Machine-learning estimates, not calculations

Pnma ZrGe(001) on Pnma Pt3Ge2(101); ML-estimated r2SCAN+rVV10; interface separation energy: 2.24 J/m2
Pr(0001) (P6_3/mmc) covered by W5Si3(110) (I4/mcm); ML-estimated r2SCAN+rVV10; interface separation energy: 3.09 J/m2
YScO3(001) (Pnma) covered by RbLaO2(10-14) (R-3m); ML-estimated r2SCAN+rVV10; interface separation energy: 0.98 J/m2
GdScO3(001) (Pnma) covered by NiFe2O4(100) (Imma) [spinel (110)]; ML-estimated r2SCAN+rVV10; interface separation energy: 3.11 J/m2
KBr(100) (Fm-3m) covered by TaTe4(110) (P4/mcc); ML-estimated r2SCAN+rVV10 (remark: this method failed a lab check: work of separation); interface separation energy: 0.17 J/m2
TiSi2(001) (Fddd) covered by Cu2SnTe3(101) (Imm2); ML-estimated r2SCAN+rVV10; interface separation energy: 1.6 J/m2
ZrS(001) (P4/nmm) covered by Mo2GaC(0001) (P6_3/mmc); ML-estimated r2SCAN+rVV10; interface separation energy: 2.71 J/m2
R-3m CsICl2(01-12) on P63mc GaN(0001)A; ML-estimated r2SCAN+rVV10; interface separation energy: 1.02 J/m2
P63/mmc Tl(0001) on I41/amd Mo2N(001); ML-estimated r2SCAN+rVV10; interface separation energy: 1.59 J/m2
SnO2(110) (P4_2/mnm) covered by TiIr3(110) (Pm-3m); ML-estimated r2SCAN+rVV10 (remark: this method failed a lab check: work of separation); interface separation energy: 2.07 J/m2
BaS3(001) (P-42_1m) covered by HgCdTe2(100) (P-4m2) [zincblende (110)]; ML-estimated r2SCAN+rVV10; interface separation energy: 0.37 J/m2
SrTa2O6(100) (Pnma) covered by NdHg(100) (Pm-3m); ML-estimated r2SCAN+rVV10 (remark: this method failed a lab check: work of separation); interface separation energy: 1.65 J/m2
Cmcm ZrTe5(010) on P-6m2 WC(10-11); ML-estimated r2SCAN+rVV10; interface separation energy: 1.65 J/m2
Hf3Si2(110) (P4/mbm) covered by Pd(111) (Fm-3m); ML-estimated r2SCAN+rVV10; interface separation energy: 5.46 J/m2
CsPbBr3(010) (Pnma) covered by BaMoO3(110) (Pm-3m); ML-estimated r2SCAN+rVV10 (remark: this method failed a lab check: work of separation); interface separation energy: 0.77 J/m2
Nb2Se(001) (C2/m) covered by NiS(02-21) (R3m); ML-estimated r2SCAN+rVV10; interface separation energy: 1.28 J/m2
Zr(0001)/β-NaFeO2-type LiGaO2(010) interface; ML-estimated r2SCAN+rVV10 (remark: this method failed a lab check: a work of adhesion's change between two substrates); work of interfacial separation per unit area: 3.38 J/m2
NiSi(111) (Pnma) covered by Co(10-10) (P6_3/mmc); ML-estimated r2SCAN+rVV10; interface separation energy: 4.16 J/m2
Nb(110)/N-terminated ε-Fe2N-type Ta2N(0001) interface; ML-estimated r2SCAN+rVV10 (remark: this method has passed no lab check, and failed one on pairs that react); work of interfacial separation per unit area: 4.76 J/m2
GeO2(100) (P4_2/mnm) covered by Ti2C(100) (Fd-3m); ML-estimated r2SCAN+rVV10 (remark: this method failed a lab check: work of separation); interface separation energy: 3.1 J/m2
Ni(111) (Fm-3m) covered by ZrGe(010) (Pnma); ML-estimated r2SCAN+rVV10; interface separation energy: 3.7 J/m2
Fe2B(101) (I4/mcm) covered by ZrSi(111) (Cmcm); ML-estimated r2SCAN+rVV10; interface separation energy: 3.3 J/m2
I4/m Ti4O5(001) on I41md TaP(001); ML-estimated r2SCAN+rVV10; interface separation energy: 3.01 J/m2
PdGa(111) (P2_13) covered by Ni5Ge3(100) (C2); ML-estimated r2SCAN+rVV10; interface separation energy: 3.01 J/m2